At the ML-r2SCAN+rVV10 level, the cubic Si(110)/AuCl(001) (P42/ncm) interface (remark: this method failed a lab check) shows a work of separation of 0.57 J/m^2.

At the ML-r²SCAN level, monoclinic K2H2As2O6·H2O (No. 14) shows a hole eff. mass of 23.3 mₑ.

According to ML-r2SCAN+D3, a-Ge7Si11Se82 (at.%) (remark: a learned potential made the glass) has a ΔEf of -0.13 eV/atom.

At the ML-r²SCAN level, tetragonal AgScCr2O8 (No. 82) shows a hole eff. mass of 5.2 mₑ.

According to ML-PBEsol, the (001) surface of Sr2LuYAl2Ti2O12 (P1) has a surface energy of 1.38 J/m^2.

According to ML-r2SCAN+rVV10, a-Ge29As19Te33Se19 (at.%) (remark: a learned potential made the glass) has a material density of 5.01 g/cm³.

At the ML-r²SCAN level, a-SnO2–TiO2–Ga2O3–WO3 (71.9 mol% SnO2, 16.7 mol% TiO2, 4.2 mol% Ga2O3, 7.3 mol% WO3) (remark: a learned potential made the glass) shows a total dielectric constant (electronic + ionic) of 15.5.

At the ML-r²SCAN level, tetragonal La2Y2Si3Sb3Ru2 (No. 99) shows an estimated Eg of 0.00 eV.

At the ML-r2SCAN+rVV10 with HSE06 band edges level, a CuZn(110)/Sc2Si2O7(111) (thortveitite type) stack shows a Schottky barrier height for electrons of 2.20 eV.

At the ML-r2SCAN+rVV10 level, a-Si43C41N16 (2.286 g/cc) (remark: a learned potential made the glass) shows an E of 171 GPa.

At the ML-r²SCAN level, Sn2SiSe4 (Pnma) shows a conduction-band effective mass of 0.53 mₑ.

According to ML-r2SCAN+rVV10 with HSE06 band edges, Cu(111) on HfSiO4(100) (zircon structure) has a Schottky barrier height for electrons of 2.67 eV.